Estimates for ideal, clean interfaces

crystal	functional	work of separation [J/m2]
orthorhombic BiCuS$_2$(001)/hexagonal YCuO$_2$(11$\bar{2}$2) interface	surrogate r2SCAN+rVV10	0.87